## interface of Ba0.5Sr0.5Zr0.25Sn0.75O3 with PbSnO3 on SrZr0.75Hf0.25O3(001)
an ML model of a dielectric-dependent hybrid + spin-orbit coupling results
remark: this method failed a lab check
conduction-band offset (PbSnO3 minus Ba0.5Sr0.5Zr0.25Sn0.75O3): -0.89 eV

## interface of YInO3 with Ba0.5Sr0.5Zr0.75Sn0.25O3 on Ba0.5Pb0.5TiO3(001)
an ML model of a dielectric-dependent hybrid + spin-orbit coupling results
remark: this method failed a lab check
conduction-band offset (Ba0.5Sr0.5Zr0.75Sn0.25O3 minus YInO3): 0.51 eV

## interface of LaScO3 with NaSb0.5Ta0.5O3 on BiAl0.25Sc0.75O3(001)
an ML model of a dielectric-dependent hybrid + spin-orbit coupling results
remark: this method failed a lab check
conduction-band offset (NaTa0.5Sb0.5O3 minus LaScO3): -1.68 eV

## interface of AgNbO3 with Ca0.5Pb0.5Sn0.25Ti0.75O3 on Sr0.5Pb0.5TiO3(001)
an ML model of a dielectric-dependent hybrid + spin-orbit coupling results
remark: this method failed a lab check
conduction-band offset (Ca0.5Pb0.5Sn0.25Ti0.75O3 minus AgNbO3): 0.73 eV

## interface of LaY0.75Sc0.25O3 with BiIn0.75Sc0.25O3 on SrSn0.25Ti0.75O3(001)
an ML model of a dielectric-dependent hybrid + spin-orbit coupling results
remark: this method failed a lab check
conduction-band offset (BiSc0.25In0.75O3 minus LaSc0.25Y0.75O3): -2.24 eV

## interface of SrTi0.75Zr0.25O3 with Sr0.5Pb0.5Hf0.25Ti0.75O3 on BaSn0.25Ti0.75O3(001)
an ML model of a dielectric-dependent hybrid + spin-orbit coupling results
remark: this method failed a lab check
conduction-band offset (Sr0.5Pb0.5Hf0.25Ti0.75O3 minus SrZr0.25Ti0.75O3): -0.07 eV

## interface of Pb0.5Ba0.5SnO3 with LaLuO3 on LaScO3(001)
an ML model of a dielectric-dependent hybrid + spin-orbit coupling results
remark: this method failed a lab check
conduction-band offset (LaLuO3 minus Ba0.5Pb0.5SnO3): 3.88 eV

## interface of β-Al0.25In0.25Ga1.5O3 with β-In0.5Al1.5O3 on β-Al0.75In0.5Ga0.75O3(001)
an ML model of a dielectric-dependent hybrid + spin-orbit coupling results
remark: this method failed a lab check
conduction-band offset (β-Al1.5In0.5O3 minus β-Al0.25In0.25Ga1.5O3): 0.78 eV

## interface of KNbO3 with Pb0.5Ba0.5SnO3 on LaScO3(001)
an ML model of a dielectric-dependent hybrid + spin-orbit coupling results
remark: this method failed a lab check
conduction-band offset (Ba0.5Pb0.5SnO3 minus KNbO3): 0.21 eV

## interface of β-Ga1.75Al0.25O3 with β-Ga1.25Lu0.75O3 on β-Ga2O3(001)
an ML model of a dielectric-dependent hybrid + spin-orbit coupling results
remark: this method failed a lab check
conduction-band offset (β-Lu0.75Ga1.25O3 minus β-Al0.25Ga1.75O3): 0.42 eV

## interface of NaSbO3 with KNb0.5Ta0.5O3 on Ca0.5Pb0.5Zr0.5Ge0.5O3(001)
an ML model of a dielectric-dependent hybrid + spin-orbit coupling results
remark: this method failed a lab check
conduction-band offset (KTa0.5Nb0.5O3 minus NaSbO3): 0.82 eV

## LaGa0.75Sc0.25O3/SrSnO3 on LaScO3(001)
an ML model of a dielectric-dependent hybrid + spin-orbit coupling results
remark: this method failed a lab check
conduction-band offset (SrSnO3 minus LaGa0.75Sc0.25O3): -2.58 eV